Surrogate-model predictions

compound & theory & remark & result \\
\hline
Ga(010) on top of Si-terminated W$_5$Si$_3$(110) (W5Si3 structure) & ML-predicted r2SCAN+rVV10 & this method has passed no lab check, and failed one on pairs that react & work of separation (WoS) 2.02 J/m2 \\
rhombohedral RbNdSe$_2$(10$\bar{1}$4) grown on cubic BP(110) & ML-predicted r2SCAN+rVV10 & - & work of interfacial separation 0.7 J/m2 \\
R-3m PdCoO2(0001) on P63mc CdSe(11-20) & ML-predicted r2SCAN+rVV10 & this method failed a lab check: work of separation & work of interfacial separation 2.13 J/m2 \\
tetragonal Ni$_3$P(110) grown on tetragonal CdZnTe$_2$(001) [zincblende (100)] & ML-predicted r2SCAN+rVV10 & this method failed a lab check: work of separation & work of interfacial separation 1.11 J/m2 \\